Estimates for ideal, clean interfaces

When I-43d Cu15Si4(100) on F-43m ScAuSn(100) is calculated with ML-r2SCAN+rVV10 (remark: this method failed a lab check: work of separation), the separation work is 2.2 J m⁻².

When I-42d CdSnAs2 (101) covered by I4_1/amd LuVO4 (100) is calculated with ML-r2SCAN+rVV10, the separation work is 0.5 J m⁻².